Surrogate-model predictions

4H-silicon carbide, carbon-site antimony next to carbon-site nitrogen
functional: estimated HSE06
E$_b$ (energy released on pairing) for (N$_{C}$-Sb$_{C}$)$^{•}$ from N$_{C}^{•}$ + Sb$_{C}^{•}$ + e⁻: 0.18 eV

orthorhombic hafnium oxide (HfO$_2$) (space group Pca2$_1$), oxygen-site iodine next to oxygen-site carbon
functional: ML-HSE06
E$_b$ (energy released on pairing) for neutral defects: 3.13 eV

alpha-alumina, manganese interstitial defect next to aluminum-site zirconium
functional: surrogate HSE06
E$_b$ (energy released on pairing) for (Zr$_{Al}$-Mn$_{i}$)′′ from Zr$_{Al}$′ + Mn$_{i}$′: 1.09 eV

alpha-quartz silica, iron interstitial defect next to silicon-site magnesium
functional: ML-predicted HSE06
E$_b$ (energy released on pairing) for (Mg$_{Si}$-Fe$_{i}$)$^{••}$ from Mg$_{Si}^{×}$ + Fe$_{i}^{••}$: 2.65 eV